According to ML-r2SCAN+D3, amorphous Ge11As13Si16Se60 (remark: a learned potential made the glass) has a formation energy of -0.23 eV atom⁻¹.

According to ML-DFT-r2SCAN, Si-La-Al-O-N glass (cation ratio Si:La:Al = 87:8:5, N/(N+O) = 0.09) (remark: a learned potential made the glass) has a formation energy of -2.78 eV atom⁻¹.

According to ML-DFT-r2SCAN, amorphous Si56Al40La4 oxide (remark: a learned potential made the glass) has a formation energy of -3.02 eV atom⁻¹.

At the ML-r2SCAN+D3 level, amorphous Ga27Si17Sb8Te17Se31 (remark: a learned potential made the glass) shows a formation energy of -0.29 eV atom⁻¹.

According to ML-r2SCAN+D3, As–Te–Se glass (22 at.% As, 65 at.% Te and 13 at.% Se) (remark: a learned potential made the glass) has a formation energy of 0.10 eV atom⁻¹.

According to ML-r2SCAN+D3, amorphous As31Si7Ge62 (remark: a learned potential made the glass) has a formation energy of -0.09 eV atom⁻¹.

At the ML-DFT-r2SCAN level, Al-Y-Si-O-N glass (cation ratio Al:Y:Si = 48:27:25, N/(N+O) = 0.25) (remark: a learned potential made the glass) shows a formation energy of -2.75 eV atom⁻¹.

At the ML-r2SCAN+D3 level, Ga–Ge–Si–Te–Se glass (6 at.% Ga, 37 at.% Ge, 5 at.% Si, 15 at.% Te and 37 at.% Se) (remark: a learned potential made the glass) shows a formation energy of -0.14 eV atom⁻¹.

At the ML-DFT-r2SCAN level, amorphous Ga62Ta38 oxynitride with 21% N (remark: a learned potential made the glass) shows a formation energy of -2.17 eV atom⁻¹.

At the ML-r2SCAN+D3 level, amorphous As48S38Te14 (remark: a learned potential made the glass) shows a formation energy of 0.01 eV atom⁻¹.

According to ML-DFT-r2SCAN, Si-Ti-Sc-O-N glass (cation ratio Si:Ti:Sc = 61:33:6, N/(N+O) = 0.35) (remark: a learned potential made the glass) has a formation energy of -2.26 eV atom⁻¹.

At the ML-DFT-r2SCAN level, SiSrOx glass (Si:Sr = 68:32) (remark: a learned potential made the glass) shows a formation energy of -3.06 eV atom⁻¹.

At the ML-r2SCAN+D3 level, Ge–Te–Se glass (22 at.% Ge, 18 at.% Te and 60 at.% Se) (remark: a learned potential made the glass) shows a formation energy of -0.09 eV atom⁻¹.

At the ML-r2SCAN+D3 level, V–As–Sb–Te–S glass (17 at.% V, 9 at.% As, 22 at.% Sb, 30 at.% Te and 22 at.% S) (remark: a learned potential made the glass) shows a formation energy of -0.30 eV atom⁻¹.

According to ML-r2SCAN+D3, Si–As–Te–S glass (9 at.% Si, 4 at.% As, 23 at.% Te and 64 at.% S) (remark: a learned potential made the glass) has a formation energy of -0.10 eV atom⁻¹.

At the ML-DFT-r2SCAN level, silicon magnesium tantalum oxide glass (Mg/(Si+Mg+Ta) = 0.17, Ta/(Si+Mg+Ta) = 0.07) (remark: a learned potential made the glass) shows a formation energy of -2.91 eV atom⁻¹.

At the ML-DFT-r2SCAN level, amorphous Si72Mg28 oxynitride with 32% N (remark: a learned potential made the glass) shows a formation energy of -2.26 eV atom⁻¹.

According to ML-r2SCAN+D3, Ge–Sb–Te–Se glass (21 at.% Ge, 34 at.% Sb, 11 at.% Te and 34 at.% Se) (remark: a learned potential made the glass) has a formation energy of -0.06 eV atom⁻¹.

At the ML-DFT-r2SCAN level, amorphous As87Al13 oxynitride with 30% N (remark: a learned potential made the glass) shows a formation energy of -1.49 eV atom⁻¹.

According to ML-r2SCAN+D3, As–Sb–Te glass (5 at.% As, 13 at.% Sb and 82 at.% Te) (remark: a learned potential made the glass) has a formation energy of 0.08 eV atom⁻¹.

At the ML-DFT-r2SCAN level, AlYSiOx glass (Al:Y:Si = 46:31:23) (remark: a learned potential made the glass) shows a formation energy of -3.30 eV atom⁻¹.

At the ML-r2SCAN+D3 level, Ga–Si–Se–S glass (51 at.% Ga, 7 at.% Si, 13 at.% Se and 29 at.% S) (remark: a learned potential made the glass) shows a formation energy of -0.53 eV atom⁻¹.

According to ML-DFT-r2SCAN, amorphous Si79Y21 oxide (remark: a learned potential made the glass) has a formation energy of -3.09 eV atom⁻¹.

According to ML-r2SCAN+D3, Ge–Si–Te–S glass (29 at.% Ge, 8 at.% Si, 48 at.% Te and 15 at.% S) (remark: a learned potential made the glass) has a formation energy of -0.05 eV atom⁻¹.

At the ML-r2SCAN+D3 level, Ge–As–Se glass (12 at.% Ge, 36 at.% As and 52 at.% Se) (remark: a learned potential made the glass) shows a formation energy of -0.05 eV atom⁻¹.

At the ML-r2SCAN+D3 level, Ga–As–Se–S glass (16 at.% Ga, 14 at.% As, 43 at.% Se and 27 at.% S) (remark: a learned potential made the glass) shows a formation energy of -0.22 eV atom⁻¹.

At the ML-DFT-r2SCAN level, Si-Y-O-N glass (cation ratio Si:Y = 63:37, N/(N+O) = 0.36) (remark: a learned potential made the glass) shows a formation energy of -2.53 eV atom⁻¹.

At the ML-DFT-r2SCAN level, amorphous S92Al8 oxynitride with 20% N (remark: a learned potential made the glass) shows a formation energy of -1.78 eV atom⁻¹.

According to ML-r2SCAN+D3, Ge–Si–Te–Se glass (47 at.% Ge, 10 at.% Si, 13 at.% Te and 30 at.% Se) (remark: a learned potential made the glass) has a formation energy of -0.04 eV atom⁻¹.

At the ML-DFT-r2SCAN level, Si-Al-Ca-O-N glass (cation ratio Si:Al:Ca = 67:29:4, N/(N+O) = 0.1) (remark: a learned potential made the glass) shows a formation energy of -2.76 eV atom⁻¹.

According to ML-DFT-r2SCAN, germanium strontium oxide glass (Sr/(Ge+Sr) = 0.18) (remark: a learned potential made the glass) has a formation energy of -2.27 eV atom⁻¹.

According to ML-DFT-r2SCAN, Ge-Al-O-N glass (cation ratio Ge:Al = 67:33, N/(N+O) = 0.28) (remark: a learned potential made the glass) has a formation energy of -1.93 eV atom⁻¹.